Machine-learning estimates, not calculations

orthorhombic P(010) with a cubic TmAu(111) overlayer by ML-predicted r2SCAN+rVV10 (remark: this method failed a lab check: work of separation) -> work of separation 2 J/m^2
R-3m PdCoO2(01-15) on Fm-3m TiC(100) by ML-predicted r2SCAN+rVV10 -> work of separation 1.9 J/m^2
cubic NdHg(111) with an orthorhombic W2C(010) overlayer by ML-predicted r2SCAN+rVV10 -> work of separation 3.6 J/m^2
tetragonal ZnSb2O6(100) with a cubic TiN(100) overlayer by ML-predicted r2SCAN+rVV10 (remark: this method failed a lab check: work of separation) -> work of separation 2.6 J/m^2